Surrogate-model predictions

Q: What does ML-predicted r2SCAN+rVV10 give for Pm-3m LiTl(111) on Pm-3m Ni3Si(100)?
A: The work of separation is 2.67 J/m².

Task: estimate the ML-predicted r2SCAN+rVV10 result for CuTe(001) [Pmmn] with an Ag2F(10-10) [P-3m1] overlayer.
Answer: work of separation 0.65 J/m²

Q: What does ML-predicted r2SCAN+rVV10 give for Cmcm Fe3Al2Si4(010) on F-43m LiAlSi(110) (remark: this method failed a lab check: work of separation)?
A: The work of separation is 2.02 J/m².

Q: What does ML-predicted r2SCAN+rVV10 give for CdTe(111)B [F-43m] with a Ta2C(0001) [P-3m1] overlayer (remark: this method failed a lab check: work of separation)?
A: The work of separation is 2.54 J/m².

Q: What does ML-predicted r2SCAN+rVV10 give for CdP2(010) [Pna21] with a Ca4P2O(001) [I4/mmm] overlayer?
A: The work of separation is 0.86 J/m².

Task: estimate the ML-predicted r2SCAN+rVV10 result for AgI(110) [F-43m] with an Y2Si2O7(010) [C2/m] overlayer.
Answer: work of separation 0.77 J/m²

Q: What does ML-predicted r2SCAN+rVV10 give for Ge(111) [Fd-3m] with a Ni3Sn4(100) [C2/m] overlayer (remark: this method failed a lab check: work of separation)?
A: The work of separation is 2.22 J/m².

Task: estimate the ML-predicted r2SCAN+rVV10 result for P63/mcm Hf5Si3(0001) on R-3m GaGeTe(0001) (remark: this method failed a lab check: work of separation).
Answer: work of separation 1.81 J/m²

Task: estimate the ML-predicted r2SCAN+rVV10 result for PdSb2(110) [Pa-3] with a HfRu(100) [Pm-3m] overlayer.
Answer: work of separation 3.39 J/m²

Task: estimate the ML-predicted r2SCAN+rVV10 result for LaSn3(110) [Pm-3m] with a ThNi2(10-10) [P6/mmm] overlayer.
Answer: work of separation 3.08 J/m²

Task: estimate the ML-predicted r2SCAN+rVV10 result for Pm-3n Mo3Si(100) on Pm-3m MgAg(100).
Answer: work of separation 2.67 J/m²

Task: estimate the ML-predicted r2SCAN+rVV10 result for PbSe(100) [Fm-3m] with a CaSO4(010) [Cmcm] overlayer.
Answer: work of separation 0.27 J/m²

Q: What does ML-predicted r2SCAN+rVV10 give for LaOS(110) [Cmce] with a GeTe(11-20) [R3m] overlayer?
A: The work of separation is 0.7 J/m².

Task: estimate the ML-predicted r2SCAN+rVV10 result for CuCl(111)A [F-43m] with an Al(111) [Fm-3m] overlayer (remark: this method failed a lab check: work of separation).
Answer: work of separation 0.46 J/m²

Q: What does ML-predicted r2SCAN+rVV10 give for InSb(110) [F-43m] with a Co(100) [Fm-3m] overlayer (remark: this method failed a lab check: work of separation)?
A: The work of separation is 2.14 J/m².

Q: What does ML-predicted r2SCAN+rVV10 give for Fm-3m ErSb(100) on I-42d CuAlTe2(001) (remark: this method failed a lab check: work of separation)?
A: The work of separation is 0.71 J/m².

Q: What does ML-predicted r2SCAN+rVV10 give for Pt(111) on C-ended W2C(110) (ζ-Fe2N structure) (remark: this method has passed no lab check, and failed one on pairs that react)?
A: The work of separation is 3.83 J/m².

Task: estimate the ML-predicted r2SCAN+rVV10 result for ZnF2(110) [P42/mnm] with a NiSi(011) [Pnma] overlayer (remark: this method failed a lab check: work of separation).
Answer: work of separation 0.95 J/m²

Task: estimate the ML-predicted r2SCAN+rVV10 result for GaAs(100) [F-43m] with a ThGe(100) [Fm-3m] overlayer (remark: this method failed a lab check: work of separation).
Answer: work of separation 1.3 J/m²

Q: What does ML-predicted r2SCAN+rVV10 give for I4/mmm Y2BiO2(001) on Im-3m Fe(100)?
A: The work of separation is 2.16 J/m².

Q: What does ML-predicted r2SCAN+rVV10 give for Sn(100) on Sc2Si2O7(110) (thortveitite structure) (remark: this method failed a lab check: a work of adhesion's change between two substrates)?
A: The work of separation is 0.36 J/m².

Q: What does ML-predicted r2SCAN+rVV10 give for AlGaAs2(100) [P-4m2] [zincblende (110)] with a Cu6Sn5(100) [C2/c] overlayer (remark: this method failed a lab check: work of separation)?
A: The work of separation is 1.18 J/m².

Q: What does ML-predicted r2SCAN+rVV10 give for Mo(100) [Im-3m] with a Bi2Ru2O7(100) [Fd-3m] overlayer?
A: The work of separation is 3.9 J/m².

Task: estimate the ML-predicted r2SCAN+rVV10 result for Cmcm TlI(010) on P21/m HfS3(001).
Answer: work of separation 0.28 J/m²